Estimated by a model fitted to DFT

β-Ga2O3 (C2/m), Hf on Ga's site next to Sr on Ga's site | estimated HSE06 | equilibrium binding energy at mid-gap 0.5 eV
monoclinic HfO2, nearest-neighbor pair of Sn on the Hf site and Fe replacing a Hf atom | surrogate HSE06 | binding energy (positive if they attract) (Fe_Hf(+1) + Sn_Hf(0) → Fe_Hf–Sn_Hf(+1)) 0.02 eV
corundum (Al2O3), nearest-neighbor pair of a Se_O substitution and lanthanum replacing an aluminum atom | ML-HSE06 | neutral binding energy 0.36 eV
hafnon, HfSiO4, nearest-neighbour pair of Na on the Hf sublattice and substitutional W on the Hf site | ML-estimated HSE06 | binding energy associated with Na_Hf(-3) + W_Hf(+1) → Na_Hf–W_Hf(-2) 1.09 eV
diamond cubic silicon, lattice vacancy next to an interstitial vanadium atom | estimated HSE06 | association energy (energy released on pairing) for neutral defects 3.05 eV
orthorhombic Si2N2O, Ta_Si substitutional defect adjacent to a single S atom replacing O | ML-estimated HSE06 | fixed-charge binding energy (q = +1) 0.44 eV
monoclinic ZrO2, P at a site normally held by Zr and the Ta_Zr substitutional defect side by side | ML-HSE06 | binding energy with pair and constituents neutral 1.1 eV
4H-SiC, 1NN complex of the In-on-Si substitution with Ga substituting for Si | surrogate HSE06 | binding energy (positive if they attract) (Ga_Si(0) + In_Si(0) → Ga_Si–In_Si(0)) 0.27 eV
bulk 2H-MoS2, Ga_Mo-Be_i complex | estimated HSE06 | Fermi-level-dependent binding energy at the conduction band's bottom 1.89 eV
h-BN (P63/mmc), Si at a B site next to an Y_B substitution | surrogate HSE06 | binding energy associated with Si_B(-1) + Y_B(0) → Si_B–Y_B(-1) 1.12 eV
HfZrO4 (Pc), As_Zr-H_i complex, an ordered alloy | ML-estimated HSE06 | binding energy of the 0 complex 0.76 eV
wurtzite AlN, complex of Nb substituting for Al and Ga substituting for Al at nearest-neighbour separation | estimated HSE06 | complex binding energy for total charge -2 0.12 eV
SiGe, ordered as zinc blende (the real alloy is random), complex of Sc in place of one Ge atom and a vacancy on the Ge site | estimated HSE06 | pair binding energy (Sc_Ge(-1) + v_Ge(0) + h⁺ → Sc_Ge–v_Ge(0)) 0.86 eV
wurtzite BeO (P63mc), Mo_Be-Na_i complex | estimated HSE06 | Fermi-level-dependent binding energy at the conduction band's bottom 1.52 eV
zinc-blende GaP (F-43m), vacancy on the Ga site beside S replacing a P atom | ML-estimated HSE06 | fixed-charge binding energy (q = 0) 1.17 eV
wurtzite ZnO, Ta substituting for Zn and the Be_Zn substitutional defect side by side | estimated HSE06 | binding energy (positive if they attract) (Be_Zn(0) + Ta_Zn(+2) → Be_Zn–Ta_Zn(+2)) 0.2 eV
tetragonal rutile SnO2, nearest-neighbour pair of the N-on-O substitution and a single H interstitial | ML-predicted HSE06 | defect-pair binding energy for N_O(0) + H_i(+1) → N_O–H_i(+1) 0.11 eV
zinc-blende GaAs, complex of Sr replacing a Ga atom and Zn at a Ga site | ML-HSE06 | binding energy at E_F = the valence band's top 0.42 eV
bixbyite In2O3 (Ia-3), Fe-on-In substitution directly beside Hf substituting for In | estimated HSE06 | binding energy associated with Fe_In(+1) + Hf_In(+1) → Fe_In–Hf_In(+2) -0.19 eV
α-quartz SiO2, interstitial K atom paired with P occupying one Si site at nearest-neighbour distance | ML-predicted HSE06 | reaction energy gain for P_Si(+1) + K_i(+1) → P_Si–K_i(+2) -1.16 eV
InGaZnO4 (P2/m), Lu on Ga's site next to interstitial Li, an ordered alloy | ML-HSE06 | complex binding energy, Lu_Ga(0) + Li_i(+1) → Lu_Ga–Li_i(+1) 0.1 eV
wurtzite GaN (P63mc), 1NN complex of substitutional Fe on the Ga site with Mn occupying one Ga site | estimated HSE06 | E_B (neutral) 0.22 eV
bulk 2H-WS2, Sr substituting for W paired with the Re_W substitutional defect at nearest-neighbour distance | surrogate HSE06 | reaction energy gain for Re_W(+1) + Sr_W(-1) → Re_W–Sr_W(0) 0.79 eV
zinc-blende ZnS, F on S's site next to Li on Zn's site | ML-HSE06 | binding energy (positive if they attract) (F_S(+1) + Li_Zn(-1) → F_S–Li_Zn(0)) 1.11 eV
zinc-blende InP (F-43m), substitutional Zr on the In site paired with Si at a site normally held by In at nearest-neighbour distance | surrogate HSE06 | Fermi-level-dependent binding energy at the conduction band's bottom -0.28 eV
zinc-blende BAs, complex of a Ta atom occupying a B site and a missing As atom | ML-estimated HSE06 | fixed-charge binding energy (q = -1) 2.86 eV
rutile GeO2, nearest-neighbour pair of Lu at a site normally held by Ge and interstitial H | ML-predicted HSE06 | reaction energy gain for Lu_Ge(0) + H_i(+1) → Lu_Ge–H_i(+1) 0.49 eV
diamond, Mg substituting for C paired with an extra, interstitial F atom | ML-estimated HSE06 | binding energy at E_F = the conduction band's bottom -1.09 eV
β-Si3N4, Fe_Si-Sr_Si pair | surrogate HSE06 | energy released by the reaction Fe_Si(-1) + Sr_Si(-1) → Fe_Si–Sr_Si(-2) 0.21 eV
zinc-blende CdTe (F-43m), single O interstitial adjacent to interstitial Cl | ML-HSE06 | binding energy associated with Cl_i(+1) + O_i(0) → Cl_i–O_i(+1) 0.39 eV
bulk 2H-WSe2, nearest-neighbour configuration of a single Cl interstitial and an interstitial Na atom | surrogate HSE06 | binding energy (positive if they attract) (Cl_i(+1) + Na_i(+1) → Cl_i–Na_i(+2)) -0.14 eV